formula	method	remark	effective work function [eV]
Ru₃Pt on an amorphous ZrO₂ substrate	ML-DFT-r2SCAN	a learned potential made the glass; this method failed a lab check	4.7
Pd3Co on amorphous HfO2 with 4.5 O/nm² between them	ML-DFT-r2SCAN	a learned potential made the glass; this method failed a lab check	5.7
Nb3Mn on amorphous HfSiO4	ML-DFT-r2SCAN	a learned potential made the glass; this method failed a lab check	4.1
Au₃Ag on an amorphous HfO₂ substrate, with 2 interfacial O atoms per nm²	ML-DFT-r2SCAN	a learned potential made the glass; this method failed a lab check	5.5